Estimates, from a fitted model

# ML-estimated band gap E_g [electronvolts]
KSr0.2CdC0.8O3F 4.97
tetragonal LiAgSe (P4/nmm, tetragonal) 1.27
K3Ag6P3Pd2Se16 1.76
AsNa 1.11
Br6Pb4Te 2.31
NbCoO3 2.10
BaSrSnSe4 2.17
RbSmZnTe3 1.72
Sr9Bi4Se15 1.21
PbHf0.5Zr0.5O3 3.47
NaCr3Se5 0.86
tetragonal K2MoSe4 (I-42m, tetragonal) 1.74
Ce0.03Gd0.97N 1.29
tetragonal Bi0.99Dy0.01VO4 (I41/amd, tetragonal) 2.65
LaMnSeO 1.53
barium digermanate 4.45
monoclinic Hf2CrO6 (P21/c, monoclinic) 2.06
CsLi3Te2 3.14
Co0.4Fe0.6P2 0.27
Lu0.16Sc1.84O3 6.07
ZrBiAgS4 1.30
Na0.95Ag0.05F 7.33
Br2Fe2S5Sr3 1.28
Er1.9Sm0.1Sn2O7 4.84
Zn0.95Hg0.05Se 2.28
Li2Ga2SiSe6 3.11
Pb0.32Cd0.68I2 2.84
Pnma Sn0.87Ge0.13S 1.22
Sr3PN 1.31
Be2.97Zn0.03N2 3.82
Gd0.1Er0.9Cl3 5.99
La2RbTe5Ag3 1.37